an ML model of a learned potential predicts that amorphous As44La28Al28 oxide has a specific mass of 4.39 g/cm^3. an ML model of a learned potential predicts that melt-quenched amorphous Si0.55Mg0.29La0.16O1.63 has a specific mass of 3.26 g/cm^3.